{"compound": "tetragonal AgYTe₂(001)/orthorhombic Ca₂SnO₄(101) heterojunction", "method": "ML-r2SCAN+rVV10 with HSE06 band edges", "band offset CBM(film) − CBM(substrate) [eV]": -0.14}
{"compound": "rutile CoF₂(001)/tetragonal HgCdTe₂(001) [zincblende (100)] heterojunction", "method": "ML-r2SCAN+rVV10 with HSE06 band edges", "band offset CBM(film) − CBM(substrate) [eV]": 2.90}